Properties predicted by machine learning for real and hypothetical materials (not first-principles results)

Calculations on MgCdZn2S4 (I-42m) with ML-r2SCAN (remark: without LO-TO splitting) yield a highest-frequency Γ mode without LO–TO splitting of 360 1/cm. With ML-r2SCAN, we obtain for Ba2HfIrO6 (Cmmm) (remark: without LO-TO splitting) a highest-frequency Γ mode without LO–TO splitting of 792 1/cm. With ML-HSEsol, we obtain for Cu2B2Te3Se (C2) (remark: without LO-TO splitting) a highest-frequency Γ mode without LO–TO splitting of 571 1/cm. With ML-r2SCAN+rVV10, we obtain for As2Se5 (C2) (remark: without LO-TO splitting) a highest-frequency Γ mode without LO–TO splitting of 292 1/cm. With ML-r2SCAN, we obtain for Mo12O29 (C2/m) (remark: without LO-TO splitting) a highest-frequency Γ mode without LO–TO splitting of 915 1/cm. With ML-r2SCAN, we obtain for YFe6Sn6 (Immm) (remark: without LO-TO splitting) a highest-frequency Γ mode without LO–TO splitting of 256 1/cm. Calculations on Sr3TeO6 (P21/c) with ML-r2SCAN (remark: without LO-TO splitting) yield a highest-frequency Γ mode without LO–TO splitting of 714 1/cm. Calculations on KScCr2O8 (P-3m1) with ML-r2SCAN (remark: without LO-TO splitting) yield a highest-frequency Γ mode without LO–TO splitting of 1039 1/cm. Calculations on Na2Mg(SeO4)2·2H2O (P-1) with ML-r2SCAN (remark: without LO-TO splitting) yield a highest-frequency Γ mode without LO–TO splitting of 3448 1/cm. Calculations on CaYAlS4 (Cmcm) with ML-r2SCAN (remark: without LO-TO splitting) yield a highest-frequency Γ mode without LO–TO splitting of 478 1/cm. Calculations on KSc5S8 (C2/m) with ML-r2SCAN (remark: without LO-TO splitting) yield a highest-frequency Γ mode without LO–TO splitting of 381 1/cm. With ML-r2SCAN, we obtain for Pb2(SiO3)Cl2 (P4/mbm) (remark: without LO-TO splitting) a highest-frequency Γ mode without LO–TO splitting of 946 1/cm. Calculations on CeTh7O16 (C2/m) with ML-r2SCAN (remark: without LO-TO splitting) yield a highest-frequency Γ mode without LO–TO splitting of 586 1/cm. Calculations on Th2ZrO6 (C2/c) with ML-r2SCAN (remark: without LO-TO splitting) yield a highest-frequency Γ mode without LO–TO splitting of 691 1/cm. Calculations on AgC12N2H8Cl (C2) with ML-r2SCAN+rVV10 (remark: without LO-TO splitting) yield a highest-frequency Γ mode without LO–TO splitting of 3282 1/cm. With ML-r2SCAN, we obtain for SrAl2As2O7 (R32) (remark: without LO-TO splitting) a highest-frequency Γ mode without LO–TO splitting of 1020 1/cm.